Within ML-DFT (r2SCAN), Zr12La3In (P4/mmm) is found to have a R(633 nm) of 63 %.
Within ML-DFT (r2SCAN), LaSnO (P4/nmm) is found to have a R(633 nm) of 47 %.
La2CuZn3Ga4 (P-4m2) was studied in ML-DFT (r2SCAN), where its R(633 nm) equals 57 %.
Within ML-DFT (r2SCAN), YNi5As (P4/mmm) is found to have a R(633 nm) of 63 %.